ML ZrSe$_{2}$ on a Ni(100) electrode by ML-r²SCAN+rVV10 -> unrelaxed work of separation 1.55 J/m²
ML α-In$_{2}$Se$_{3}$ (octahedral In down) on a 1T-TaS$_{2}$ electrode by ML-r²SCAN+rVV10 with HSE06 band edges (remark: this method failed a lab check) -> electron barrier 0.01 eV
amorphous Y$_{0.42}$Hf$_{0.32}$Ta$_{0.26}$O$_{1.92}$ by ML-r²SCAN+rVV10 (remark: a learned potential made the glass) -> density 7.48 g/cm³
amorphous As38Ge23Se39 by ML-r²SCAN+rVV10 (remark: a learned potential made the glass) -> formation energy -0.05 eV/atom